Predictions of a model fitted to DFT (not first-principles results)

PtVSi (P4/nmm), V and Pt on each other's sites, charge: 0 by ML-DFT (r2SCAN) -> total energy change on exchanging the positions of two nearby atoms 1.54 eV
Ba12Cu5In (Immm), Ba and In on each other's sites, charge: 0 by ML-DFT (r2SCAN) -> total energy change on exchanging the positions of two nearby atoms 0.73 eV
BiSrO2I (Pnma), Bi and Sr on each other's sites, charge: 0 by ML-DFT (r2SCAN) -> total energy change on exchanging the positions of two nearby atoms 1.13 eV
Al5LiTe8 (P-42m), Al and Li on each other's sites, charge: 0 by ML-DFT (r2SCAN) -> total energy change on exchanging the positions of two nearby atoms 0.51 eV
Ni5P4O16 (P-1), P and Ni on each other's sites, charge: 0 by ML-r2SCAN+U -> total energy change on exchanging the positions of two nearby atoms 2.82 eV
RuAlMg2 (Pmm2), Ru and Mg on each other's sites, charge: 0 by ML-DFT (r2SCAN) -> total energy change on exchanging the positions of two nearby atoms 1.58 eV
Zn5Ga4 (Cmmm), Zn and Ga on each other's sites, charge: 0 by ML-DFT (r2SCAN) -> total energy change on exchanging the positions of two nearby atoms 0.00 eV
Sc3P2Se (P6_3/mmc), Sc and P on each other's sites, charge: 0 by ML-DFT (r2SCAN) -> total energy change on exchanging the positions of two nearby atoms 7.17 eV
Zr5SrN6 (C2/m), Sr and Zr on each other's sites, charge: 0 by ML-DFT (r2SCAN) -> total energy change on exchanging the positions of two nearby atoms 1.28 eV
Li2SrS2 (Pnma), Li and Sr on each other's sites, charge: 0 by ML-DFT (r2SCAN) -> total energy change on exchanging the positions of two nearby atoms 1.96 eV
IrTiO4 (Cmmm), Ir and Ti on each other's sites, charge: 0 by ML-DFT (r2SCAN) -> total energy change on exchanging the positions of two nearby atoms -0.06 eV
BiPd9Ca2 (P4/mmm), Bi and Pd on each other's sites, charge: 0 by ML-DFT (r2SCAN) -> total energy change on exchanging the positions of two nearby atoms 0.91 eV
W3MoSe8 (P-6m2), Mo and W on each other's sites, charge: 0 by ML-r2SCAN+rVV10 -> total energy change on exchanging the positions of two nearby atoms -0.04 eV
Nb2Si2O12S (Cc), S and Nb on each other's sites, charge: 0 by ML-r2SCAN+U -> total energy change on exchanging the positions of two nearby atoms 2.23 eV
GeCuSn (P6_3mc), Cu and Ge on each other's sites, charge: 0 by ML-DFT (r2SCAN) -> total energy change on exchanging the positions of two nearby atoms 0.72 eV
AlNbO4 (P2/c), Nb and Al on each other's sites, charge: 0 by ML-DFT (r2SCAN) -> total energy change on exchanging the positions of two nearby atoms 1.52 eV
Ga2Sn (Fddd), Ga and Sn on each other's sites, charge: 0 by ML-DFT (r2SCAN) -> total energy change on exchanging the positions of two nearby atoms 0.18 eV
Zr2SiN4 (P-6m2), Zr and Si on each other's sites, charge: 0 by ML-DFT (r2SCAN) -> total energy change on exchanging the positions of two nearby atoms 2.07 eV
Mo3Ta (Fm-3m), Ta and Mo on each other's sites, charge: 0 by ML-DFT (r2SCAN) -> total energy change on exchanging the positions of two nearby atoms 0.09 eV
CoMn3 (Fm-3m), Mn and Co on each other's sites, charge: 0 by ML-DFT (r2SCAN) -> total energy change on exchanging the positions of two nearby atoms 0.28 eV
Zr4ScGe3 (I4/mcm), Sc and Zr on each other's sites, charge: 0 by ML-DFT (r2SCAN) -> total energy change on exchanging the positions of two nearby atoms 0.17 eV
La2Ca2O5 (P-1), La and Ca on each other's sites, charge: 0 by ML-DFT (r2SCAN) -> total energy change on exchanging the positions of two nearby atoms 0.09 eV
RaMg2P2 (P-3m1), Ra and Mg on each other's sites, charge: 0 by ML-r2SCAN+rVV10 -> total energy change on exchanging the positions of two nearby atoms 3.35 eV
PaTh3C4 (C2/m), Th and Pa on each other's sites, charge: 0 by ML-DFT (r2SCAN) -> total energy change on exchanging the positions of two nearby atoms -0.19 eV
Al2Ca6CN (Pm-3m), Al and Ca on each other's sites, charge: 0 by ML-r2SCAN+rVV10 -> total energy change on exchanging the positions of two nearby atoms 2.66 eV
MoInSr2O6 (P2_1/c), In and Mo on each other's sites, charge: 0 by ML-r2SCAN+U -> total energy change on exchanging the positions of two nearby atoms 0.57 eV
Sn3Th (Pm-3m), Sn and Th on each other's sites, charge: 0 by ML-DFT (r2SCAN) -> total energy change on exchanging the positions of two nearby atoms 2.17 eV
RhCuCaO4 (Imma), Rh and Ca on each other's sites, charge: 0 by ML-DFT (r2SCAN) -> total energy change on exchanging the positions of two nearby atoms 1.39 eV
Ru5Rh2B4 (Pbam), Rh and Ru on each other's sites, charge: 0 by ML-DFT (r2SCAN) -> total energy change on exchanging the positions of two nearby atoms 0.08 eV
indium monoantimonide (InSb) (F-43m), In and Sb on each other's sites, charge: 0 by ML-r2SCAN+rVV10 -> total energy change on exchanging the positions of two nearby atoms 1.83 eV
SnNi21Co3Ba2Ge27 (P312), Co and Ni on each other's sites, charge: 0 by ML-DFT (r2SCAN) -> total energy change on exchanging the positions of two nearby atoms -0.05 eV
PdSe5 (Cmcm), Se and Pd on each other's sites, charge: 0 by ML-r2SCAN+rVV10 -> total energy change on exchanging the positions of two nearby atoms 1.09 eV